In0.4375Ga0.5625As0.5625P0.4375/AlAs on InP(001); ML-HSE06 + SOC (remark: this method failed a lab check); VBM of In0.4375Ga0.5625As0.5625P0.4375 relative to AlAs 0.31 eV
ZnMgSe (75% Zn)–AlGaAs (75% Al) heterointerface (substrate: ZnSe(110)); ML-HSE06 + SOC (remark: this method failed a lab check); VBM of Zn0.75Mg0.25Se relative to Al0.75Ga0.25As -0.84 eV
In0.625Ga0.375P/Al0.5Ga0.5As0.375Sb0.625 on InP(001); ML-HSE06 + SOC (remark: this method failed a lab check); VBM of In0.625Ga0.375P relative to Al0.5Ga0.5As0.375Sb0.625 -0.62 eV
ZnS–SiGe (96.875% Ge) heterointerface (substrate: GaAs(001)); ML-HSE06 + SOC (remark: this method failed a lab check); VBM of ZnS relative to Si0.03125Ge0.96875 -1.89 eV
InAsSb (12.5% Sb)–AlAsSb (68.75% Sb) heterointerface (substrate: InP(001)); ML-HSE06 + SOC (remark: this method failed a lab check); VBM of InAs0.875Sb0.125 relative to AlAs0.3125Sb0.6875 0.14 eV
AlAsP (93.75% P)–ZnTe heterointerface (substrate: Zn0.375Cd0.625Se(001)); ML-HSE06 + SOC (remark: this method failed a lab check); VBM of AlAs0.0625P0.9375 relative to ZnTe -0.61 eV
AlGaAs (31.25% Al)–In0.5Al0.1875Ga0.3125P heterointerface (substrate: InAs(001)); ML-HSE06 + SOC (remark: this method failed a lab check); VBM of Al0.3125Ga0.6875As relative to In0.5Al0.1875Ga0.3125P 0.33 eV
SiGe (34.375% Ge)–In0.625Al0.375As0.375P0.625 heterointerface (substrate: Al0.5625Ga0.4375P(001)); ML-HSE06 + SOC (remark: this method failed a lab check); VBM of Si0.65625Ge0.34375 relative to In0.625Al0.375As0.375P0.625 0.24 eV
InGaSb (18.75% In)–In0.8125Al0.0625Ga0.125As heterointerface (substrate: AlSb(001)); ML-HSE06 + SOC (remark: this method failed a lab check); VBM of In0.1875Ga0.8125Sb relative to In0.8125Al0.0625Ga0.125As 0.51 eV
AlP–In0.3125Al0.6875As0.5Sb0.5 heterointerface (substrate: GaSb(001)); ML-HSE06 + SOC (remark: this method failed a lab check); VBM of AlP relative to In0.3125Al0.6875As0.5Sb0.5 -0.47 eV
SiGe (93.75% Ge)–AlAsSb (37.5% Sb) heterointerface (substrate: Hg0.0625Zn0.9375Te(001)); ML-HSE06 + SOC (remark: this method failed a lab check); VBM of Si0.0625Ge0.9375 relative to AlAs0.625Sb0.375 0.79 eV
GaAsSb (87.5% Sb)–In0.0625Ga0.9375P0.0625Sb0.9375 heterointerface (substrate: GaSb(001)); ML-HSE06 + SOC (remark: this method failed a lab check); VBM of GaAs0.125Sb0.875 relative to In0.0625Ga0.9375P0.0625Sb0.9375 0.00 eV
In0.75Ga0.25As0.5625P0.4375–HgMgSe (25% Hg) heterointerface (substrate: InP(001)); ML-HSE06 + SOC (remark: this method failed a lab check); VBM of In0.75Ga0.25As0.5625P0.4375 relative to Hg0.25Mg0.75Se 0.95 eV
In0.5625Ga0.4375As0.8125Sb0.1875–AlAsSb (87.5% Sb) heterointerface (substrate: GaAs(001)); ML-HSE06 + SOC (remark: this method failed a lab check); VBM of In0.5625Ga0.4375As0.8125Sb0.1875 relative to AlAs0.125Sb0.875 -0.11 eV
In0.3125Al0.3125Ga0.375As0.25P0.75–AlGaAs (87.5% Al) heterointerface (substrate: InP(110)); ML-HSE06 + SOC (remark: this method failed a lab check); VBM of In0.3125Al0.3125Ga0.375As0.25P0.75 relative to Al0.875Ga0.125As 0.04 eV
Al0.0625Ga0.9375As0.25Sb0.75–InAlAs (43.75% In) heterointerface (substrate: InP(110)); ML-HSE06 + SOC (remark: this method failed a lab check); VBM of Al0.0625Ga0.9375As0.25Sb0.75 relative to In0.4375Al0.5625As 0.96 eV